Surrogate-model predictions

1. Si, Sb_i migration, q=0: ML-estimated HSE migration barrier 0.75 eV
2. wurtzite BeO, diffusion of Be-site La via Be vacancies, q=-1: ML-predicted HSE migration barrier 2.57 eV
3. CdTe (space group F-43m), Co migration by the interstitial mechanism, zinc-blende, charge 0: ML-r²SCAN migration barrier 0.39 eV
4. 3C-SiC, diffusion of Si-site Mo via Si vacancies, q=+3: ML-estimated r²SCAN migration barrier 5.44 eV
5. zinc telluride (ZnTe), Hf_i migration, q=+4: ML-r²SCAN migration barrier 1.65 eV
6. zinc-blende ZnS, interstitial vanadium diffusion, q=0: surrogate HSE migration barrier 1.14 eV
7. bulk 2H-WSe2, Mo_i migration, q=0: estimated r²SCAN migration barrier 1.55 eV
8. Al2O3 (space group C2/m), Ag migration by the interstitial mechanism, θ-phase, charge +2: surrogate HSE migration barrier 0.48 eV
9. magnesium oxide (MgO), diffusion of Mg-site Ba via Mg vacancies, q=-2: ML-estimated r²SCAN migration barrier 2.82 eV
10. hexagonal La2O3, Pd_i migration, q=+2: ML-estimated r²SCAN migration barrier 1.51 eV
11. ordered zinc-blende SiGe, S_i migration, q=+2: ML-estimated HSE migration barrier 1.41 eV
12. zinc oxide (ZnO), diffusion of Zn-site La via Zn vacancies, q=-1: ML-estimated r²SCAN migration barrier 1.61 eV
13. SnO2 (space group P42/mnm), Ge migration by the interstitial mechanism, rutile, charge +4: surrogate r²SCAN migration barrier 0.53 eV
14. anatase TiO2, P_i migration, q=+1: estimated HSE migration barrier 1.39 eV
15. rhombohedral LaAlO3, Hf_i migration, q=+4: ML-predicted HSE migration barrier 2.84 eV
16. monoclinic ZrO2, N_i migration, q=-1: ML-r²SCAN migration barrier 2.01 eV